formula; symmetry; system; method; E_ads of NH₃ (HSE06) [eV]
CaHfGeO5; C2/c; (11-1) surface; an ML model of the study of adsorption in HSE06 (starting from r2SCAN's structures); -1.2